an ML model of a dielectric-dependent hybrid+SOC gives LaYO3/SrZrO3 on SrZrO3(001) (remark: this method failed a lab check) a CBO (SrZrO<sub>3</sub> − LaYO<sub>3</sub>) of -1.48 eV.
ML-r2SCAN meta-GGA gives a single magnesium impurity atom in α-aluminum a solution energy relative to the elemental solute of 0.29 eV.
ML-HSE06+SOC gives the AlGaP (75% Al)–In<sub>0.25</sub>Al<sub>0.5625</sub>Ga<sub>0.1875</sub>As<sub>0.75</sub>P<sub>0.25</sub> heterointerface, strained to Al<sub>0.5</sub>Ga<sub>0.5</sub>P (001) (remark: this method failed a lab check) a VBO (Al<sub>0.75</sub>Ga<sub>0.25</sub>P − In<sub>0.25</sub>Al<sub>0.5625</sub>Ga<sub>0.1875</sub>As<sub>0.75</sub>P<sub>0.25</sub>) of -0.78 eV.
ML-r2SCAN meta-GGA gives amorphous Al73Lu19Co8 oxide (remark: a learned potential made the glass) a static relative permittivity of 10.2.
ML-r²SCAN+rVV10 predicts that La<sub>5</sub>SnTe<sub>4</sub> (space group I4/m, tetragonal) has a bare plasma frequency ω<sub>pl</sub> of 3.80 eV.
ML-r²SCAN+rVV10 predicts that amorphous Fe59Ti41 oxide (remark: a learned potential made the glass) has an elastic modulus of 110 GPa.
ML-r²SCAN with HSE06 band edges predicts that RhPb<sub>2</sub> on top of InAlAs<sub>2</sub>(001) (remark: this method failed a lab check) has a φ<sub>Bn</sub> of 0.65 eV.
ML-r2SCAN meta-GGA predicts that La<sub>20</sub>Ge<sub>12</sub>Pt (space group P2/m, monoclinic) has a bare plasma frequency ω<sub>pl</sub> of 1.20 eV.
ML-r²SCAN+rVV10 predicts that Sc<sub>3</sub>Zn<sub>2</sub>S (space group C2/m, monoclinic) has an estimated bandgap of 0.00 eV.
ML-r²SCAN+rVV10 predicts that La6ReCl10 (space group P1) has a bulk elastic modulus of 27.2 GPa.
ML-HSE06 hybrid DFT gives Rb<sub>2</sub>SrO<sub>2</sub> (space group P6<sub>3</sub>/mmc, hexagonal) an estimated bandgap of 2.63 eV.
ML-r²SCAN+rVV10 predicts that SiAs<sub>2</sub>S<sub>4</sub> (space group C2, monoclinic) has a bulk elastic modulus of 17.0 GPa.